Crystal, Functional, Remark, Hole barrier from the first layer into the second [eV]
interface of sodium tantalate with NaₓAg₁₋ₓTaO₃ (x = 0.5) on SrTiO₃(001), an ML model of a dielectric-dependent hybrid + spin-orbit coupling, this method failed a lab check, -0.82